| crystal | space group | functional | product of resistivity and mean free path [×10⁻¹⁶ Ω m²] |
|---|---|---|---|
| tetragonal Ti4CrIr3 | P4/mmm, tetragonal | ML-r²SCAN | 12 |
| tetragonal HfRh3Zn2 | P4/mmm, tetragonal | ML-r²SCAN | 17 |
| Zr4CP2In | P-3m1 | ML-r²SCAN | 25 |
| rhombohedral HfNbV5Zn2Ge4 | R3m, rhombohedral | ML-r²SCAN | 36 |
| tetragonal ScNb2Mn3 | P4/mmm, tetragonal | ML-r²SCAN | 13 |
| orthorhombic Mg14ZrSn | Amm2, orthorhombic | ML-r²SCAN | 20 |
| monoclinic Sc3Al16SnAu3 | C2/m, monoclinic | ML-r²SCAN | 21 |
| monoclinic La6Co2In | C2/m, monoclinic | ML-r²SCAN | 25 |
| hexagonal Zr6Ti11V2Ir6C10 | P-6m2, hexagonal | ML-r²SCAN | 22 |
| tetragonal Ac2YbGa3Ge3Pd5 | P-4m2, tetragonal | ML-r²SCAN | 16 |
| cubic ZrAl2 | Fd-3m, cubic | ML-r²SCAN | 42 |
| hexagonal La3Zr3Ir2Pt | P-62m, hexagonal | ML-r²SCAN | 17 |
| orthorhombic Ta2Cu2RhSe7 | Imm2, orthorhombic | ML-r²SCAN | 49 |
| Sc6FeSe2 | Cmmm | ML-r²SCAN | 32 |
| tetragonal Ni2MnSb | P4/mmm, tetragonal | ML-r²SCAN | 14 |
| TlPtSbSe2 | Cmc21 | ML-r²SCAN | 296 |
| SrZn2Ga3 | P6/mmm | ML-r²SCAN | 11 |
| monoclinic SiTi4Se8 | C2/m, monoclinic | ML-r²SCAN | 50 |
| CaYNi11Te8Ir2 | R-3 | ML-r²SCAN | 31 |
| Zr2NiAg3 | P4mm | ML-r²SCAN | 25 |
| orthorhombic Y2IrAg | Pnma, orthorhombic | ML-r²SCAN | 25 |
| tetragonal Mg2Zn4GaSn | I4/mmm, tetragonal | ML-r²SCAN | 11 |
| orthorhombic Y3Ni2Si3 | Cmcm, orthorhombic | ML-r²SCAN | 31 |
| tetragonal LaAg2Sn2 | I4/mmm, tetragonal | ML-r²SCAN | 23 |